- LaCo2Ga2 (I4/mmm): ML-r2SCAN formation enthalpy -0.34 eV atom⁻¹
- AlAs12Ga11 (P-1): ML-r2SCAN formation enthalpy -0.45 eV atom⁻¹